ML-r²SCAN+rVV10 predicts that the interface between cadmium(0001) and rock salt-structured lithium fluoride (001) (remark: this method failed a lab check) has a work of separation (WoS) of 0.29 J/m².